Ac4Y3Be3V3O21 (P2_1/m, #11)
functional: ML-r²SCAN
static dielectric constant: 17

Pn-3m SiC2N4(110) on P63mc ZnS(10-10) [4H polytype]
functional: ML-r²SCAN+rVV10 with HSE06 band edges
valence offset (film less substrate): -0.8 eV